Surrogate-model predictions

Calculations on a complex of W at a site normally held by Ga and S substituting for O at nearest-neighbour separation in monoclinic Ga2O3 with ML-HSE06 (remark: shallow levels aren't counted) yield a +1/0 thermodynamic level (from VBM) of 3.38 eV. With ML-estimated HSE06, we obtain for interstitial Li as a nearest neighbour of an extra H atom between lattice sites in wurtzite BeO (P63mc) (remark: shallow levels aren't counted) a 0/-2 level relative to the VBM of 9.01 eV. Calculations on the O_C–V_C complex in the +1 charge state in SiC (3C) with ML-predicted r2SCAN yield a diffusion barrier of 4.15 eV. Calculations on the As_Ga-W_Ga complex in wurtzite GaN with ML-estimated HSE06 (remark: shallow levels aren't counted) yield a ε(+4/+3) − E_V of 0.93 eV. With estimated HSE06, we obtain for As on In's site next to interstitial K in bixbyite In2O3 an association energy for As_In(0) + K_i(+1) → As_In–K_i(+1) of 0.43 eV. With ML-estimated r2SCAN, we obtain for Au in interstitial configuration, q = +3 in ZrO2 (tetragonal) an energy barrier for diffusion (excluding formation) of 2.24 eV. With estimated HSE06, we obtain for a nearest-neighbor pair of a C interstitial and a W atom occupying a B site in hexagonal BN (remark: shallow levels aren't counted) a thermodynamic 0/-1 level above the valence band of 3.64 eV. Calculations on P on Al's site next to Zr on Al's site in α-Al2O3 with ML-predicted HSE06 (remark: shallow levels aren't counted) yield a -2/-3 level below the conduction band minimum of 1.37 eV. With ML-HSE06, we obtain for a F atom occupying an O site paired with an extra, interstitial Cr atom in periclase (MgO) (remark: shallow levels aren't counted) a transition level for +1/0 relative to the VBM of 6.26 eV. Calculations on the Mg_Zn-Cl_i complex in zinc-blende ZnTe with ML-predicted HSE06 (remark: shallow levels aren't counted) yield a transition level above valence band (+1/-1) of 0.52 eV. With estimated r2SCAN, we obtain for the Au interstitial carrying total charge -1 in TiO2 (I41/amd) (anatase) a long-range migration barrier of 1.01 eV. With ML-estimated HSE06, we obtain for the V_N defect with S at a site normally held by N as its nearest neighbour in beta-Si3N4 a defect-pair binding energy for S_N(+1) + v_N(+1) → S_N–v_N(+2) of -0.16 eV.